# Approximate values from a learned model for materials that may not exist (not simulated directly)

* Hf7Ti7ZnCu43Ru (P2221): ML-DFT-r2SCAN wavelength (dip in reflectance) 470 nm
* Sr9Ta2Ge6W2Au6 (No. 12): ML-DFT-r2SCAN wavelength (dip in reflectance) 526 nm
* Hf5TiNiSb3Se (F-43m): ML-DFT-r2SCAN wavelength (dip in reflectance) 491 nm
* In2CoLa (No. 11): ML-DFT-r2SCAN wavelength (dip in reflectance) 555 nm
* Hf2SiPTe2 (No. 115): ML-r2SCAN+rVV10 wavelength (dip in reflectance) 624 nm
* Ba4CaAgGe5 (Pmn21): ML-DFT-r2SCAN wavelength (dip in reflectance) 546 nm
* Al2Mg3Y (No. 191): ML-DFT-r2SCAN wavelength (dip in reflectance) 526 nm
* CaBa4Mg5 (P4/mmm): ML-DFT-r2SCAN wavelength (dip in reflectance) 692 nm
* Cs2RbCdCl6 (Pmma): ML-DFT-r2SCAN wavelength (dip in reflectance) 564 nm
* PdBaSb2 (No. 63): ML-r2SCAN+rVV10 wavelength (dip in reflectance) 457 nm
* SrScB2O6 (No. 15): ML-DFT-r2SCAN wavelength (dip in reflectance) 581 nm
* CoTaN4 (P2/m): ML-DFT-r2SCAN wavelength (dip in reflectance) 540 nm
* Pt2Ir3La2B4 (No. 69): ML-DFT-r2SCAN wavelength (dip in reflectance) 456 nm
* GaIn2BaGe (No. 44): ML-DFT-r2SCAN wavelength (dip in reflectance) 632 nm
* ZrYSi (No. 129): ML-DFT-r2SCAN wavelength (dip in reflectance) 666 nm
* Zn4AgNi2 (No. 139): ML-DFT-r2SCAN wavelength (dip in reflectance) 496 nm
* LaLi (Pm-3m): ML-DFT-r2SCAN wavelength (dip in reflectance) 525 nm
* Ni2La2Te (No. 166): ML-DFT-r2SCAN wavelength (dip in reflectance) 558 nm
* Cu2Nb3Zr (No. 123): ML-DFT-r2SCAN wavelength (dip in reflectance) 453 nm
* SnZn2Ca2 (No. 65): ML-DFT-r2SCAN wavelength (dip in reflectance) 466 nm
* Hf6Sn2Ge4Rh9 (R-3): ML-DFT-r2SCAN wavelength (dip in reflectance) 517 nm
* LaY3Ga4Pt8 (P-6m2): ML-DFT-r2SCAN wavelength (dip in reflectance) 474 nm
* KZr3P2S2 (R-3m): ML-DFT-r2SCAN wavelength (dip in reflectance) 559 nm
* IrZnAuSc (No. 29): ML-DFT-r2SCAN wavelength (dip in reflectance) 448 nm
* Sc3Au2Ta7 (R-3m): ML-DFT-r2SCAN wavelength (dip in reflectance) 538 nm
* Sc2PAu (P4/mmm): ML-DFT-r2SCAN wavelength (dip in reflectance) 658 nm
* TiFe3Nb4 (P-62m): ML-DFT-r2SCAN wavelength (dip in reflectance) 460 nm
* Ca3Co4Ge6Ru2 (No. 150): ML-DFT-r2SCAN wavelength (dip in reflectance) 507 nm
* Ba4In8Ga3Pt9 (P6/mmm): ML-DFT-r2SCAN wavelength (dip in reflectance) 441 nm
* Sc6AuSi2 (P-62m): ML-DFT-r2SCAN wavelength (dip in reflectance) 529 nm
* PdSr3As4 (No. 71): ML-r2SCAN+rVV10 wavelength (dip in reflectance) 492 nm
* LaAg2CaS4 (No. 119): ML-DFT-r2SCAN wavelength (dip in reflectance) 616 nm